These calculated values have been blurred a little, so none is exact.

For the formation energy ΔE_f per vacancy for V_Rh-mediated Mn_Rh diffusion in Rh (Fm-3m, fcc), the approximate r2SCAN value is 2.2 eV.
System: V_Au-mediated Ag_Au diffusion in Au (Fm-3m, fcc); functional: approximate r2SCAN; formation energy ΔE_f per vacancy: 0.6 eV.
Within approximate r2SCAN, the formation energy ΔE_f per vacancy for V_Ni-mediated Nb_Ni diffusion in Ni (Fm-3m, fcc) comes to 1.9 eV.
We report the approximate r2SCAN formation energy ΔE_f per vacancy for V_Au-mediated Ni_Au diffusion in Au (Fm-3m, fcc) (remark: 2 of the search's elastic bands or relaxations gave no result, which could hide a lower path) as 0.07 eV.
Next is V_Au-mediated Ga_Au diffusion in Au (Fm-3m, fcc), where approximate r2SCAN puts the formation energy ΔE_f per vacancy at 0.1 eV.
At the approximate r2SCAN level, the formation energy ΔE_f per vacancy for V_Al-mediated Sn_Al diffusion in Al (Fm-3m, fcc) is 0.23 eV.
Note that the approximate r2SCAN formation energy ΔE_f per vacancy for V_Ni-mediated Ta_Ni diffusion in Ni (Fm-3m, fcc) is about 0.99 eV.
According to approximate r2SCAN, the formation energy ΔE_f per vacancy for V_Ag-mediated W_Ag diffusion in Ag (Fm-3m, fcc) (remark: The lowest form has the vacancy as far from the guest as the definition allows, so they may repel, and be kept together only by the definition) equals about 1.2 eV.
Q: What is the approximate r2SCAN formation energy ΔE_f per vacancy for Zr migration by the vacancy mechanism in Ag (Fm-3m, fcc, on Ag's site, paired with a vacancy of Ag)? A: 0.72 eV.
What does approximate r2SCAN give for the formation energy ΔE_f per vacancy of V_Ru-mediated Pt_Ru diffusion in Ru (P63/mmc, hcp)? about 2.82 eV.
Turning to V_Mo-mediated Ru_Mo diffusion in Mo (Im-3m, bcc), the approximate r2SCAN formation energy ΔE_f per vacancy amounts to 2.91 eV.
